Surrogate-model predictions

Formula; Method; Remark; W_sep [J/m2]
cubic TmAu(111) grown on bcc sodium(110); ML-predicted r2SCAN+rVV10; -; 1.2
Td-WTe2(001) grown on orthorhombic iron diselenide (010); ML-predicted r2SCAN+rVV10; this method failed a lab check: work of separation; 0.3
R-3 MnTiO3(0001) on Fm-3m NdN(100); ML-predicted r2SCAN+rVV10; -; 1.7
film of cobalt aluminide (110) on yttrium oxide (110); ML-predicted r2SCAN+rVV10; this method failed a lab check: a work of adhesion's change between two substrates; 1.8
AlB2-type yttrium disilicide (11-20) grown on cubic Ni3Ge(110); ML-predicted r2SCAN+rVV10; -; 3.7
delafossite PtCoO2(0001) grown on orthorhombic bismuth trifluoride (100); ML-predicted r2SCAN+rVV10; this method failed a lab check: work of separation; 2.1
cubic V3Sb(111) grown on cubic PtAl(111); ML-predicted r2SCAN+rVV10; -; 4.4
film of chromium(110) on Hf-terminated strontium hafnate (101); ML-predicted r2SCAN+rVV10; this method failed a lab check: a work of adhesion's change between two substrates; 1.9
Pm-3m NbRh3(100) on F-43m Li2AgSb(110); ML-predicted r2SCAN+rVV10; this method failed a lab check: work of separation; 2.8
cubic ScPd3(100) grown on L21 Co2MnAl(100); ML-predicted r2SCAN+rVV10; -; 4.7
trigonal zirconium disulfide (0001) grown on trigonal BaMg2Bi2(0001); ML-predicted r2SCAN+rVV10; -; 0.5
P4/mmm FePd(001) on Pnma Ir3Si4(100); ML-predicted r2SCAN+rVV10; -; 4.7
Pnma ZrGe(001) on C2/c SrGeO3(11-1); ML-predicted r2SCAN+rVV10; this method failed a lab check: work of separation; 1
RuAl(110) on WO3(010) (monoclinic tungsten trioxide structure); ML-predicted r2SCAN+rVV10; this method failed a lab check: a work of adhesion's change between two substrates; 1.2
orthorhombic YCuS2(100) grown on cubic germanium(100); ML-predicted r2SCAN+rVV10; -; 0.9
tetragonal yttrium disilicide (001) grown on orthorhombic SrNbO3(100); ML-predicted r2SCAN+rVV10; -; 1.8
Pnma GeS(100) on P42/mnm SnO2(101); ML-predicted r2SCAN+rVV10; -; 0.7
P63/mmc V2AlC(10-10) on P42/mnm CrO2(110); ML-predicted r2SCAN+rVV10; -; 2.8
hexagonal molybdenum monocarbide (10-10) grown on tetragonal PZT 50/50 (110) [perovskite (100)]; ML-predicted r2SCAN+rVV10; this method failed a lab check: work of separation; 1.2
Pm-3n Nb3Pt(111) on P63/mmc Tl(0001); ML-predicted r2SCAN+rVV10; -; 2.1
bcc chromium(111) grown on trigonal CaMg2Bi2(10-11); ML-predicted r2SCAN+rVV10; this method failed a lab check: work of separation; 1.4
hexagonal boron nitride (0001) grown on trigonal calcium iodide (0001); ML-predicted r2SCAN+rVV10; -; 0.2
rock-salt mercury polonide (110) grown on cubic silicon(110); ML-predicted r2SCAN+rVV10; this method failed a lab check: work of separation; 1.8
Fm-3m LaMg3(110) on Fm-3m HfN(100); ML-predicted r2SCAN+rVV10; -; 1.8
cubic HfRu(100) grown on hexagonal Ru7B3(10-10); ML-predicted r2SCAN+rVV10; -; 5.3
antifluorite dirhodium phosphide (110) grown on cubic cobalt monosilicide (110); ML-predicted r2SCAN+rVV10; -; 3
Pnnm InS(100) on Amm2 BaTiO3(100); ML-predicted r2SCAN+rVV10; -; 0.6
spinel cobalt(II,III) oxide (100) grown on chalcopyrite CaGeN2(001); ML-predicted r2SCAN+rVV10; -; 3.3
tetragonal molybdenum dioxide (100) grown on orthorhombic scandium monosilicide (111); ML-predicted r2SCAN+rVV10; -; 2.4
hexagonal molybdenum monocarbide (10-11) grown on cubic iridium(100); ML-predicted r2SCAN+rVV10; -; 5.5
cubic SrPd2(110) grown on tetragonal Si3Ge(110) [diamond structure (100)]; ML-predicted r2SCAN+rVV10; this method failed a lab check: work of separation; 2.8
orthorhombic platinum digermanide (110) grown on hexagonal niobium nitride (10-10); ML-predicted r2SCAN+rVV10; -; 1.2